Estimates, from a fitted model

Columns: ML-estimated volume per atom [Å³/atom]; ML-estimated coefficient of thermal expansion [10⁻⁶/K]; ML-estimated tensile modulus [gigapascals]
TlTe$_{0.8}$Sn$_{0.2}$Br$_{3}$, 34.3, 30.0, 18.9
Ba5V4As2O20, 15.80, 10.2, 72
K$_{2}$CdGeTe$_{4}$, 33.0, 29.2, 24.0
HgK$_{8}$SO$_{8}$, 19.82, 26.8, 33.1
BaS$_{0.92}$Se$_{0.08}$F, 23.0, 19.0, 56
P42/mnm B2RhF6, 12.34, 17.9, 39.3
SmCuAs, 19.75, 13.1, 130
Rb$_{2}$Co$_{3}$C$_{12}$S$_{18}$, 22.9, 21.9, 16.5
P21/c W3H9Br3Cl4O4, 16.78, 26.6, 19.1
Cs2ErH5, 21.1, 21.6, 27.4
C$_{7}$H$_{2}$IF$_{4}$AgO, 13.75, 28.8, 11.6
SrIr4Ni2, 16.03, 8.9, 221
SrPF$_{7}$, 13.01, 22.3, 47.4
SrRe$_{2}$H$_{2}$O$_{9}$, 13.79, 20.3, 45.0
ZnBa$_{2}$O$_{6}$, 14.70, 21.9, 95
Mg$_{2}$In, 22.8, 25.1, 36.5